| crystal | space group | system | functional | remark | result |
|---|---|---|---|---|---|
| K$_2$CrWN$_4$ | P1 | (01-1) surface plane | ML-r²SCAN | - | ionization potential (IP) 2.20 eV |
| CsTbZnSe$_3$ | Cmcm | Ta substituting for Se | ML-DD-RSH-CAM | further charges may be stable; 4f levels left out | E(0/-1) - E$_{VBM}$ 2.40 eV |